Estimates for ideal, clean interfaces

With ML-estimated r2SCAN+rVV10, we obtain for LaGaO3(120) covered by Ba(110) (remark: this method failed a lab check: a work of adhesion's change between two substrates) a work of separation of 1.59 J/m^2. Calculations on the rhombohedral Bi3Se4(0001)/α-CdP2(100) interface with ML-estimated r2SCAN+rVV10 (remark: this method failed a lab check: work of separation) yield a work of separation of 0.41 J/m^2. With ML-estimated r2SCAN+rVV10, we obtain for the cubic YH2(111)/orthorhombic SrSi6N8(110) interface (remark: this method failed a lab check: work of separation) a work of separation of 2.22 J/m^2. With ML-estimated r2SCAN+rVV10, we obtain for the D03 Fe3Al(100)/cubic HoTl(110) interface a work of separation of 2.84 J/m^2.